Crystal & Theory & Remark & E_c(InAs0.8125Sb0.1875) - E_c(InAs) [eV] \\
\hline
InAs/InAs0.8125Sb0.1875 on AlSb(110) & ML-HSE06 + spin-orbit coupling & this method failed a lab check & 0.09 \\